Learned estimates of DFT results for known or invented materials:

When CuS3SrY(001) in Pnma, No. 62 is calculated with ML-r²SCAN, the surface energy σ is 0.71 J m-2.
When NbRhSn in Cm, No. 8 is calculated with ML-r²SCAN, the effective hole mass is 0.86 m0.
When C6H20Br2N2O2 in P-1 is calculated with ML-r²SCAN, the conduction-band effective mass is 0.92 m0.
We ran ML-r²SCAN on ClS4TmW in P-1, No. 2 (remark: without LO-TO splitting) and found that its highest-frequency Γ mode without LO–TO splitting is 491 1/cm.
When Li2NbO12Sb3W in P1, No. 1 is calculated with ML-r²SCAN, the predicted band gap is 2.16 eV.
When NiO6SiW(010) in Cc, No. 9 is calculated with ML-r²SCAN+U+rVV10, the surface energy σ is 1.30 J m-2.
When As6Au5Nb4Sb9Zr6(112) in P-4m2, No. 115 is calculated with ML-r²SCAN, the work function Φ is 4.44 eV.
When amorphous Sn13.1Mg13.5Zn9Ge5.3O59.2 is calculated with ML-r²SCAN+rVV10 (remark: a learned potential made the glass), the ΔE_form is -2.06 eV per atom.
When AsFeTa(111) in F-43m, No. 216 is calculated with ML-r²SCAN, the surface energy σ is 2.32 J m-2.
We ran ML-r²SCAN on the a-SiO2/a-HfO2 heterostructure with a ternary oxide interlayer of 75 cation% Ti and 25 cation% Ga (remark: a learned potential made the glass; this method failed a lab check; the HfO2 is largely crystalline) and found that its gate threshold voltage shift is -0.010 V.
When the neutral S vacancy in ErLa2S6Tl3 in C2/m, No. 12 (S-rich) is calculated with ML-r²SCAN+rVV10, the formation energy E_f is 4.42 eV.
We ran ML-r²SCAN on O6RuSbSr in P312, No. 149 (remark: without LO-TO splitting) and found that its highest-frequency Γ mode without LO–TO splitting is 683 1/cm.
When In2O5Pb in Cmcm, No. 63 is calculated with ML-r²SCAN, the ε_s is 13.1.
We ran ML-r²SCAN+rVV10 on amorphous Si23.5B13.7Ta2O37.7N23.1 (remark: a learned potential made the glass) and found that its ΔE_form is -2.06 eV per atom.
When a BeSe (110) [F-43m]/Li2Se (111) [Fm-3m] junction is calculated with ML-r²SCAN+rVV10 with HSE06 band edges, the valence band offset of BeSe with respect to Li2Se is -1.31 eV.
When ML HfSe2/VTe2 is calculated with ML-r²SCAN+rVV10 with HSE06 band edges (remark: this method failed a lab check), the barrier height Φ_Bn is 0.27 eV.
When amorphous Ca76Ti12Ta12 is calculated with ML-r²SCAN (remark: a learned potential made the glass), the mass per unit volume is 2.48 g/cm³.
When C18H20N4NiO6(011) in P-1, No. 2 is calculated with ML-r²SCAN, the ionization potential (IP) is 4.94 eV.
When InGaAs2 (001) with a VIr3 overlayer is calculated with ML-r²SCAN with HSE06 band edges (remark: this method failed a lab check), the barrier height Φ_Bn is 0.01 eV.
We ran ML-r²SCAN+rVV10 on amorphous Ge27Te35Se38 (remark: a learned potential made the glass) and found that its mass per unit volume is 4.78 g/cm³.
We ran ML-r²SCAN on Nb2O7Y2(111) in Fd-3m, No. 227 and found that its surface energy σ is 0.95 J m-2.
We ran ML-HSE06 on AcAlO3(001) in Pnma, No. 62 (from the bulk band edges) and found that its ionization potential (IP) is 7.11 eV.
We ran ML-r²SCAN on LaInN2 in Pnma and found that its conduction-band effective mass is 0.277 m0.
We ran ML-r²SCAN+rVV10 on AlH4NNa4 in P4/mmm, No. 123 and found that its conduction-band effective mass is 0.42 m0.
When amorphous Ba10Se44Te46 is calculated with ML-r²SCAN (remark: a learned potential made the glass), the static relative permittivity ε_r is 25.5.
We ran ML-r²SCAN on GaLa2Pd2 in P4/mbm, No. 127 and found that its predicted band gap is 0.00 eV.
We ran ML-r²SCAN+rVV10 with HSE06 band edges on a Ba antisite on the P site in Ba2P2Se6 in P21/c, No. 14 (remark: further charges may be stable) and found that its (1+/0) charge transition level above the VBM is 0.98 eV.
When AlGaN2 (0001) with a ZrRh3 overlayer is calculated with ML-r²SCAN, the interfacial energy is 1.33 J m-2.
We ran an ML model of the study of a defect (r²SCAN, against HSE06's band edges) on interstitial Co in LaPu5Np2Tl8Se16 in P2/m (remark: further charges may be stable) and found that its formation energy of the defect with the Fermi level at mid-gap, under growth conditions that favour it is 1.41 eV.
We ran ML-r²SCAN on Al3Ru4Ti(321) in Im-3m, No. 229 and found that its surface energy σ is 2.77 J m-2.
When Cu(001) on Al-ended Nb2AlC(0001) (211 MAX structure) is calculated with ML-r²SCAN+rVV10 (remark: this method failed a lab check), the W_sep is 3.68 J m-2.
We ran ML-r²SCAN on amorphous Ge23Ga13Sn7Te57 (remark: a learned potential made the glass) and found that its static relative permittivity ε_r is 27.0.